Rough figures, taken from calculations and perturbed at random.

For the vanadium–vacancy pair moving on the Ru sublattice in hcp elemental ruthenium, the migration barrier in all three dimensions expected from approximate r2SCAN meta-GGA is 2.2 eV.
We report the approximate HSE06 hybrid DFT migration energy (Em) parallel to [0 1 0] for La migration by the interstitial mechanism in InGaZnO4 (P2/m, ordered crystalline, charge +3) (remark: In r2SCAN another form that isn't compact lies up to 0.5 eV below the one that the barrier counts from) as 1.79 eV.
The approximate HSE06 hybrid DFT data give the migration barrier in all three dimensions for the N–vacancy pair moving on the As sublattice in zinc blende gallium monoarsenide (+1 charge state) as about 2.3 eV.
Based on approximate HSE06 hybrid DFT, the migration barrier in all three dimensions for interstitial Cr (Cr_i) diffusion in rhombohedral lanthanum aluminium oxide (+2 charge state, unpaired electrons: 4) is estimated at 1.9 eV.
The table lists the approximate HSE06 hybrid DFT migration barrier in all three dimensions for interstitial Sb (Sb_i) diffusion in zinc blende aluminium arsenide (-1 charge state) (remark: In r2SCAN a form with the displaced host atom further from the guest, or the host further rearranged, lies up to 0.6 eV below the lowest compact form) as 0.2 eV.
For Mn migration by the interstitial mechanism in In2O3 (Ia-3, bixbyite, charge +3, unpaired electrons: 4) (remark: r2SCAN's barrier changed by +0.40 eV from the smaller supercell to the larger, so it may not be converged in the cell's size), the approximate HSE06 hybrid DFT migration barrier in all three dimensions is 0.76 eV.
Within the approximate r2SCAN meta-GGA approximation, the migration barrier in all three dimensions for Ag migration by the interstitial mechanism in BN (F-43m, zinc-blende, charge 0, unpaired electrons: 1) takes the value 2.45 eV.
